| compound | space group | theory | remark | volume dependence of the magnetic moment, ∂ln m/∂ln V |
|---|---|---|---|---|
| CrGe2Hf2 | P4/mbm, #127 | ML-r2SCAN | - | 1.6 |
| HfSV | P21/m, #11 | ML-r2SCAN | - | 5.8 |
| AlGd3S7Zn | P63, #173 | ML-r2SCAN | - | 0.0 |
| H3KOV | Pbam, #55 | ML-r2SCAN+U | - | 0.1 |
| Hf4Ir2K3Ru3 | Cm, #8 | ML-r2SCAN+rVV10 | - | 1.2 |
| BTe8V4 | F-43m, #216 | ML-r2SCAN+rVV10 | - | 0.7 |
| BiNiH5 | C2/c | ML-r2SCAN+U | - | 0.6 |
| MnY4O8 | C2/m | ML-r2SCAN+U | - | 0.3 |
| CrSiZr | P-62m, #189 | ML-r2SCAN | - | 1.4 |
| Co3F12Mn | P-1, #2 | ML-r2SCAN+U | - | 0.0 |
| Cu3GeMn4 | Pmm2, #25 | ML-r2SCAN | - | 0.6 |
| CoMgW | Cmcm, #63 | ML-r2SCAN | - | 2.0 |
| MnZrFe2Si2N | R-3m | ML-r2SCAN | - | 1.7 |
| CoPd3 | P-6m2, #187 | ML-r2SCAN | - | 0.3 |
| La6TiFe | C2 | ML-r2SCAN | - | 3.0 |
| ErCrTeO6 | P-31c | ML-r2SCAN+U | 4f moments left out | 0.1 |